{"formula": "BaWO4(001) surface", "sg": "No. 13", "case": "from the bulk band edges", "xc": "ML-HSE06", "E_vac − E_VBM [eV]": 7.71}
{"formula": "Tb4H12C9Se3O24(02-21) surface", "sg": "No. 160", "case": "from the bulk band edges", "xc": "ML-r2SCAN", "remark": "4f levels left out", "E_vac − E_VBM [eV]": 6.54}
{"formula": "WO3", "sg": "Cmcm", "case": "(010) surface, from the bulk band edges", "xc": "ML-r2SCAN+rVV10", "E_vac − E_VBM [eV]": 8.12}
{"formula": "LiB2O2N(001) surface", "sg": "No. 119", "case": "from the bulk band edges", "xc": "ML-HSE06", "E_vac − E_VBM [eV]": 5.66}
{"formula": "ZnPtF6(01-12) surface", "sg": "No. 148", "case": "from the bulk band edges", "xc": "ML-r2SCAN", "E_vac − E_VBM [eV]": 9.17}
{"formula": "Fe2S3", "sg": "R-3c", "case": "(10-11) surface, from the bulk band edges", "xc": "ML-r2SCAN+U", "E_vac − E_VBM [eV]": 6.24}
{"formula": "Fr3B2(NO3)3F6(21-1) surface", "sg": "No. 15", "case": "from the bulk band edges", "xc": "ML-HSE06", "E_vac − E_VBM [eV]": 8.17}
{"formula": "H10C8Br5NO6(010) surface", "sg": "No. 2", "case": "from the bulk band edges", "xc": "ML-HSE06", "E_vac − E_VBM [eV]": 6.70}
{"formula": "Sr2Cu(PaO4)2(31-1) surface", "sg": "No. 12", "case": "from the bulk band edges", "xc": "ML-r2SCAN", "E_vac − E_VBM [eV]": 5.30}
{"formula": "C15H17BrO3S", "sg": "P-1", "case": "(010) surface, from the bulk band edges", "xc": "ML-HSE06", "E_vac − E_VBM [eV]": 5.96}
{"formula": "AlCl3(111) surface", "sg": "No. 221", "case": "from the bulk band edges", "xc": "ML-r2SCAN", "E_vac − E_VBM [eV]": 8.69}
{"formula": "ThTe2I2(001) surface", "sg": "No. 12", "case": "from the bulk band edges", "xc": "ML-r2SCAN+rVV10", "E_vac − E_VBM [eV]": 5.65}
{"formula": "CaMoO4(110) surface", "sg": "No. 88", "case": "from the bulk band edges", "xc": "ML-r2SCAN", "E_vac − E_VBM [eV]": 7.92}
{"formula": "TiO2", "sg": "Pca21", "case": "(320) surface, from the bulk band edges", "xc": "ML-r2SCAN+U", "E_vac − E_VBM [eV]": 7.60}
{"formula": "YCuOS(101) surface", "sg": "No. 4", "case": "from the bulk band edges", "xc": "ML-HSE06", "E_vac − E_VBM [eV]": 5.15}
{"formula": "Ca2Ta2O7", "sg": "Fd-3m", "case": "(110) surface, from the bulk band edges", "xc": "ML-r2SCAN", "E_vac − E_VBM [eV]": 4.91}
{"formula": "LiMnVO4(100) surface", "sg": "No. 91", "case": "from the bulk band edges", "xc": "ML-HSE06", "E_vac − E_VBM [eV]": 5.66}
{"formula": "PtS3(001) surface", "sg": "No. 11", "case": "from the bulk band edges", "xc": "ML-r2SCAN+rVV10", "E_vac − E_VBM [eV]": 5.63}
{"formula": "tetragonal Mg2TiO4(110) surface", "case": "from the bulk band edges", "xc": "ML-r2SCAN", "E_vac − E_VBM [eV]": 6.54}
{"formula": "Tl3NbTe4", "sg": "I-43m", "case": "(100) surface, from the bulk band edges", "xc": "ML-HSE06", "E_vac − E_VBM [eV]": 5.84}
{"formula": "BrOF3(010) surface", "sg": "No. 19", "case": "from the bulk band edges", "xc": "ML-r2SCAN+rVV10", "E_vac − E_VBM [eV]": 8.89}
{"formula": "Ti3N4(100) surface", "sg": "No. 220", "case": "from the bulk band edges", "xc": "ML-r2SCAN", "E_vac − E_VBM [eV]": 4.12}
{"formula": "Y(SeO3)Cl(100) surface", "sg": "No. 62", "case": "from the bulk band edges", "xc": "ML-HSE06", "E_vac − E_VBM [eV]": 8.88}
{"formula": "Be2Mg3O8(110) surface", "sg": "No. 12", "case": "from the bulk band edges", "xc": "ML-HSE06", "E_vac − E_VBM [eV]": 7.09}
{"formula": "Zr2(CN2)N2", "sg": "P-3m1", "case": "(10-13) surface, from the bulk band edges", "xc": "ML-r2SCAN", "E_vac − E_VBM [eV]": 5.67}
{"formula": "GaSi4H3Se(11-2) surface", "sg": "No. 11", "case": "from the bulk band edges", "xc": "ML-HSE06", "E_vac − E_VBM [eV]": 5.72}
{"formula": "EuLa2O4I", "sg": "P4/mmm", "case": "(001) surface, from the bulk band edges", "xc": "ML-r2SCAN", "E_vac − E_VBM [eV]": 6.38}
{"formula": "CaTi3O7(101) surface", "sg": "No. 11", "case": "from the bulk band edges", "xc": "ML-r2SCAN", "E_vac − E_VBM [eV]": 7.19}
{"formula": "V4AtBr3Cl4O4(110) surface", "sg": "No. 5", "case": "from the bulk band edges", "xc": "ML-HSE06", "E_vac − E_VBM [eV]": 7.34}
{"formula": "CdIr2O4(100) surface", "sg": "No. 227", "case": "from the bulk band edges", "xc": "ML-HSE06", "E_vac − E_VBM [eV]": 5.02}
{"formula": "Fe3SbO6", "sg": "P-3", "case": "(10-10) surface, from the bulk band edges", "xc": "ML-HSE06", "E_vac − E_VBM [eV]": 6.12}
{"formula": "Zn4Mo3WN8", "sg": "P-4", "case": "(110) surface, from the bulk band edges", "xc": "ML-r2SCAN", "E_vac − E_VBM [eV]": 4.01}